These calculated values have been blurred a little, so none is exact

According to approximate HSE06, a complex of Mg substituting for Al and Y at an Al site in alpha-Al2O3 in R-3c has a +2/+1 thermodynamic level below the CBM of 7.61 eV. According to approximate HSE06, the nearest-neighbour configuration of substitutional Ti on the Hf site and a single Ba atom replacing Hf in baddeleyite-type HfO2 (remark: the host may rearrange around Ba_Hf–Ti_Hf(0); the host may rearrange around Ba_Hf(0)) has a complex binding energy for total charge 0 of 0.71 eV. According to approximate HSE06, substitutional Sb on the Si sublattice next to a C interstitial in diamond cubic Si in Fd-3m has a binding energy associated with Sb_Si(+1) + C_i(-1) + e⁻ → Sb_Si–C_i(-1) of 0.76 eV. At the approximate HSE06 level, a V_Si vacancy in 4H-SiC (remark: v_Si(-4) may not be converged; v_Si can rearrange into a lower defect) shows a ε(-3/-4) − E_V of 3.09 eV. At the approximate HSE06 level, Sc on Ga's site next to a vacancy of Ga in wurtzite GaN in P63mc (remark: Sc_Ga–v_Ga can rearrange into a lower defect) shows a neutral binding energy of 0.44 eV.